A fitted model's guesses for materials that may not exist (not simulated directly):

When Au(001)/ThO2(110) is calculated with ML-r2SCAN+rVV10 with HSE06 band edges, the n-SBH is 4.0 eV. We ran ML-r2SCAN+rVV10 with HSE06 band edges on CuPd(110)/YTaO4(−111) and found that its n-SBH is 2.2 eV.